Values estimated by a neural network for materials that may not exist:

* LaSbFe (No. 83): ML-r2SCAN bulk elastic modulus 65 GPa
* HfZrNi2Si2In2 (No. 115): ML-r2SCAN bare plasma frequency ωpl 3.48 eV
* ScTi2Pd9 (No. 123): ML-r2SCAN intrinsic resistivity at 300 K 17.0 μΩ·cm
* amorphous 73SiO2–21ZrO2–6HfO2 (mol%): ML-r2SCAN+rVV10 (remark: a learned potential made the glass) gravimetric density 3.13 g/cm³
* Zr2Sc2Al3InNi8 (No. 36): ML-r2SCAN E_form -0.56 eV atom⁻¹
* Y9Al3Ga2Se23(112) surface (No. 126), from the bulk band edges: ML-r2SCAN+rVV10 E_vac − E_VBM 5.37 eV
* LiNi2Al(100) surface (No. 4): ML-r2SCAN surface energy σ 1.52 J m-2
* AlScAs2 (No. 123), single Al ↔ Sc site swap, charge: 0: ML-r2SCAN formation energy of a close antisite pair 0.55 eV
* AgPdAlO4 (No. 74): ML-r2SCAN effective mass of a hole (m*h) 2.40 m_0
* amorphous Al48La33Si19 oxide: an ML model of a learned potential specific mass 4.12 g/cm³
* Fe12Bi5 (R32): ML-r2SCAN shear modulus μ 27.1 GPa
* stack with a mixed oxide of phosphorus (75%) and silver (25%) between amorphous SiO2 and amorphous HfO2: ML-r2SCAN (remark: a learned potential made the glass; this method failed a lab check; the HfO2 is largely crystalline) threshold voltage shift -0.787 V
* Ca2As (R-3m), (01-15) surface: ML-r2SCAN+rVV10 surface energy σ 0.54 J m-2
* LaCoIrP2 (No. 119): ML-r2SCAN shear modulus μ 60 GPa
* Ca2GeAs2 (P21/c): ML-r2SCAN and r2SCAN+rVV10 static dielectric constant ε0 16.9
* LaAgTe2 (No. 156): ML-r2SCAN static dielectric constant ε0 15.1
* Rb2PbGe2S6(001) surface (No. 15): ML-r2SCAN+rVV10 E_vac − E_VBM 4.83 eV
* Ca4Si3SnAs4P4 (No. 8): ML-r2SCAN and r2SCAN+rVV10 high-frequency dielectric constant 9.6
* Ce10HfSn4Ir4 (No. 55): ML-r2SCAN bare plasma frequency ωpl 1.21 eV
* lanthanum aluminate(10-4) surface (No. 14): ML-r2SCAN surface energy σ 1.14 J m-2
* AgTa2F12 (P-1): ML-r2SCAN bulk elastic modulus 15.7 GPa
* Al14As3P11(310) surface (No. 136), from the bulk band edges: ML-r2SCAN+rVV10 E_vac − E_VBM 5.71 eV
* amorphous Sb19Te41Se40: an ML model of a learned potential specific mass 5.42 g/cm³
* ZnMg2WO6 (No. 1): ML-r2SCAN effective mass of a hole (m*h) 2.83 m_0
* Sr3ZnAsCN3 (P63/mmc): ML-r2SCAN+rVV10 shear modulus μ 27.0 GPa
* Ge/InAlAs (18.75% In) heterojunction, pseudomorphic on InP(001): ML-HSE06 + SOC (remark: this method failed a lab check) conduction band discontinuity ΔEc (positive if higher in In0.1875Al0.8125As) 0.52 eV
* Ir3Zn2Al (No. 65): ML-r2SCAN estimated energy gap 0.00 eV
* PbTiO3/Ca0.5Pb0.5Zr0.5Hf0.5O3 heterojunction, pseudomorphic on SrSn0.75Ti0.25O3(001): an ML model of a dielectric-dependent hybrid + SOC (remark: this method failed a lab check) conduction band discontinuity ΔEc (positive if higher in Ca0.5Pb0.5Zr0.5Hf0.5O3) 2.17 eV
* Sb2AsTe (No. 166): ML-r2SCAN+rVV10 bulk elastic modulus 65 GPa
* Y2MnCoSi2(112) surface (No. 115): ML-r2SCAN work function Φ 3.71 eV
* Y2MgAl(111) surface (No. 225): ML-r2SCAN work function Φ 3.15 eV
* W3Mg in contact with a-ZrO2, with 7 interfacial O atoms per nm²: ML-r2SCAN (remark: a learned potential made the glass) work per unit area to separate the interface without relaxation 3.29 J m-2